Values estimated by a neural network

Calculations on Mo2Ga2Te (P63/mmc) with ML-DFT-r2SCAN yield a C44 of 55.5 GPa.
Calculations on ordered BaYAl₀.₅Ga₁.₅Ag (No. 123) with ML-DFT-r2SCAN yield a C44 of 25.3 GPa.
Calculations on Be₂Re (No. 194) with ML-DFT-r2SCAN yield a C44 of 187.0 GPa.
With ML-DFT-r2SCAN, we obtain for AlSiTi₂ (No. 11) a C44 of 108.6 GPa.
Calculations on BLaN₃NiOZr₃ (No. 193) with ML-DFT-r2SCAN yield a C44 of 97.0 GPa.
Calculations on Al₅Mg₆ScY₇ (No. 160) with ML-DFT-r2SCAN yield a C44 of 37.0 GPa.
Calculations on In₈Rh₃Tb₃ (No. 71) with ML-DFT-r2SCAN yield a C44 of 37.2 GPa.
With ML-DFT-r2SCAN, we obtain for GdO₉V₃ (No. 62) a C44 of 27.2 GPa.
With ML-DFT-r2SCAN, we obtain for BCoCr (No. 62) a C44 of 200.0 GPa.
Calculations on Hf₃Ir₄Sb (No. 166) with ML-DFT-r2SCAN yield a C44 of 41.8 GPa.
Calculations on B₆Ba₂C₆FeSc₄ (No. 1) with ML-DFT-r2SCAN yield a C44 of 37.3 GPa.
With ML-DFT-r2SCAN, we obtain for AlBa₃Ni₃ (No. 63) a C44 of 10.5 GPa.
Calculations on Co₆Ga₂Nb₆Ni₃Pd (No. 3) with ML-DFT-r2SCAN yield a C44 of 85.5 GPa.
With ML-DFT-r2SCAN, we obtain for ordered Y₂Al₀.₅Ga₀.₅ (No. 216) a C44 of 32.9 GPa.
Calculations on Cl₂CrO₆Pd₂Sr₂ (No. 14) with ML-r²SCAN+U yield a C44 of 26.1 GPa.
Calculations on AlNi₂RhY (No. 44) with ML-DFT-r2SCAN yield a C44 of 40.8 GPa.